Machine-learned estimates follow: all values approximate what the named method would give, and none is a calculation or measurement. Some random noise has been added.

In estimated r2SCAN, the dopant segregation energy associated with Sn substituting for Si at the Si(110) face beneath a layer of Ti3Pt5 (remark: an idealized interface) is about -0.56 eV.
Our estimated r2SCAN estimate of the minimum segregation energy (interface minus semiconductor interior, at the most favourable site) for O at an interstitial site at the plane of contact between Rh (fcc) and Ge(110) (remark: an idealized interface) is -0.4 eV.
Based on estimated HSE06, the neutral-pair binding energy for Hf at a site normally held by Ga and Zr on the Ga sublattice side by side in zinc-blende GaP is estimated at 0.8 eV.
The relaxed adhesion energy (work per area to split the interface, minimized over which surface keeps the impurity) obtained with estimated r2SCAN+rVV10 for a film of Ir(001) on YVO4(100) (zircon structure) with a sheet density of 7.9e14 Ti atoms per cm² at the interface (remark: this method failed a lab check: a work of adhesion's change between two substrates) is 1.6 J/m².
For Li substituting for Cu paired with the Zr_Cu substitutional defect at nearest-neighbour distance in cuprite Cu2O, the estimated HSE06 association energy (energy released on pairing, with all species neutral) is 1.27 eV.
Checked the estimated HSE06 pair stabilization energy (energy saved by combining two neutral defects into a neutral complex) for a defect pair in SiGe, ordered as zinc blende (the real alloy is random) with the B_Ge substitutional defect next to the Li interstitial and got about 1.2 eV.
For the minimum segregation energy (interface minus semiconductor interior, at the most favourable site) for the B-on-Si substitution located at the SiGe(001)/Ni3Si boundary (remark: an idealized interface), the estimated r2SCAN value is -0.6 eV.
Modelling one Fe atom in an interstitial position and Ta on the Zn sublattice side by side in ZnS with estimated HSE06, one finds that the neutral complex binding energy is about 2.0 eV.
Estimated pair binding energy (neutral charge states, negative if unbound) for Cu on the Ge sublattice next to one Au atom in an interstitial position in SiGe (estimated HSE06): 1.4 eV.
